# Approximate values from a learned model for materials that may not exist (not first-principles results)

According to ML-r2SCAN+rVV10 with HSE06 band edges, aluminum replacing silicon in SmCsSiS4 (space group P2_12_12_1) (remark: further charges may be stable; 4f levels left out) has a (0/−1) charge transition level below the CBM of 2.9 eV.

According to ML-r2SCAN with HSE06 band edges, tellurium replacing bromine in Cu3P4S3Br3 (space group Pnma) (remark: further charges may be stable) has a (0/−1) charge transition level below the CBM of 1.3 eV.